Output of a DFT surrogate for known or invented materials (not calculations).

## Cmcm BaPdS2(110) on R-3m Sr3P2O8(01-12), fit 2
ML-r2SCAN+rVV10 with HSE06 band edges results
valence band offset Ev(BaPdS2) − Ev(Sr3P2O8): 3.23 eV